Surrogate-model predictions for possibly hypothetical materials

When ScAl5Ga4Ag7S in P-6 is calculated with ML-r2SCAN, the average acoustic velocity is 2.27 km s⁻¹. When Ti6ZnIn in Imm2 is calculated with ML-r2SCAN, the average acoustic velocity is 3.39 km s⁻¹. We ran ML-r2SCAN on Ag2InTi3 in Cc and found that its average acoustic velocity is 2.69 km s⁻¹. We ran ML-r2SCAN on Li2Zr7N10 in C2/m and found that its average acoustic velocity is 4.68 km s⁻¹.